Estimated by a model fitted to DFT

| Compound | Space group | Case | Theory | Remark | Result |
|---|---|---|---|---|---|
| β-gallium(III) oxide | - | Mo-Fe pair (Mo<sub>Ga</sub>–Fe<sub>Ga</sub>) | estimated DFT-HSE06 | shallow levels aren't counted | donor ionization energy (+/0) 1.13 eV |
| rutile TiO2 | P42/mnm | interstitial Cu next to interstitial vanadium (V, which isn't a vacancy) | estimated DFT-HSE06 | shallow levels aren't counted | (2+/+) level's depth below the conduction band minimum 0.39 eV |
| rhombohedral LAO | R-3c | C-As pair (C<sub>O</sub>–As<sub>La</sub>) | ML-estimated DFT-HSE06 | shallow levels aren't counted | (2+/0) level's depth below the conduction band minimum 2.3 eV |
| monoclinic zirconium dioxide | P2<sub>1</sub>/c | In-C pair (In<sub>Zr</sub>–C<sub>Zr</sub>) | ML-predicted DFT-HSE06 | shallow levels aren't counted | (3+/2+) level's depth below the conduction band minimum 4.97 eV |